Estimated by a model fitted to DFT

Calculations on a PdCoO2(01-12)/CoGe(110) stack with surrogate r2SCAN+rVV10 yield an ideal work of separation (W_sep) of 2.38 J/m².
Calculations on a BaGeF6(10-10)/K2SnCl6(100) stack with surrogate r2SCAN+rVV10 yield an ideal work of separation (W_sep) of 0.47 J/m².
With surrogate r2SCAN+rVV10, we obtain for a TbHg(100)/t-ZrO2(100) stack (remark: this method failed a lab check: work of separation) an ideal work of separation (W_sep) of 1.99 J/m².
With surrogate r2SCAN+rVV10, we obtain for a Pd13Te3(100)/MnGa(001) stack an ideal work of separation (W_sep) of 3.73 J/m².